A machine-learned model estimated all of the following values to approximate the stated functional; they are not calculations or measurements. Some random noise has been added.

Going by ML-predicted r2SCAN, the energy of segregation (dopant at the optimal interface site minus dopant in the semiconductor) for a single H interstitial at the interface of RhO2 (relaxed from COD 1538934) on SiGe(001) (remark: an idealized interface) should be -1.95 eV.
The ML-predicted r2SCAN value of the bulk-to-interface segregation energy for the WSi2 (MoSi2 type)/Ge(110) interface with Bi on the Ge sublattice (remark: an idealized interface) is -1.42 eV.
Going by ML-predicted r2SCAN, the segregation energy per atom (most stable interface position minus a position inside the semiconductor) for an interstitial Co atom at the buried interface of NbPt2-covered Si(111) (remark: an idealized interface) should be -2.01 eV.
Modelling a single C atom replacing Ge at the interface of Ca on Ge(001) (remark: an idealized interface) with ML-predicted r2SCAN, one finds that the dopant segregation energy is -0.9 eV.
If ML-predicted r2SCAN is used for the As_Si substitutional defect at an interface site in the Ga/Si(001) stack (remark: an idealized interface), the resulting bulk-to-interface transfer energy (dopant energy at the best interface site minus that in the semiconductor) is about -1.4 eV.
At the ML-predicted r2SCAN level, the interfacial segregation energy (energy at the preferred interface site, taking the semiconductor interior as zero) for interstitial Zr at the buried interface of Cu2As (relaxed from COD 1527863)-covered Si(001) (remark: an idealized interface) is -2.3 eV.
Note on a single N interstitial sitting between the Mo8P5 film and the Si(111) surface (remark: an idealized interface): segregation energy per dopant atom with ML-predicted r2SCAN is -2.0 eV.
For an interstitial Ta atom placed at the V5Si3-on-Ge(001) interface (remark: an idealized interface), ML-predicted r2SCAN gives the segregation energy (best interface site versus semiconductor bulk, negative values favour pile-up) as -3.8 eV.
The ML-predicted r2SCAN interfacial segregation energy for the Sc interstitial at the boundary between Ge(111) and a film of Ir2Si (Co2Si type) (remark: an idealized interface) is -3.30 eV.
For As on the Si sublattice placed at the Ti-on-Si(001) interface (remark: an idealized interface), the dopant segregation energy (best interface site relative to the semiconductor interior, negative if the interface is preferred) at the ML-predicted r2SCAN level of theory is -0.74 eV.
The segregation energy (final minus initial energy as the dopant leaves the semiconductor interior for the best interface site) obtained with ML-predicted r2SCAN for Al substituting for Si at the junction of Nb4N5 and Si(001) (remark: an idealized interface) is -1.2 eV.
We report the ML-predicted r2SCAN segregation energy (final minus initial energy as the dopant leaves the semiconductor interior for the best interface site) for the Hf interstitial at an interface site in the Al/Si(111) stack (remark: an idealized interface) as about -3.13 eV.
Property: interface segregation energy (lowest-energy interface site minus semiconductor bulk site); system: Ga occupying one Ge site located at the Ge(110)/CaGe boundary (remark: an idealized interface); ML-predicted r2SCAN value: 0.0 eV.
Question: For the Co interstitial at the buried interface of NbNi3-covered Ge(111) (remark: an idealized interface), what is the dopant segregation energy (positive if the dopant prefers the semiconductor interior to every interface site) in ML-predicted r2SCAN? Answer: about -1.85 eV.
